Approximate values from a learned model for possibly hypothetical materials.

Within an ML model of the study of adsorption in HSE06 (starting from r²SCAN+rVV10's structures), the (20-1) surface of Pt3BiCrO2 (C2/m) is found to have a HSE06-calculated hydrogen adsorption energy ΔE_H of -0.6 eV.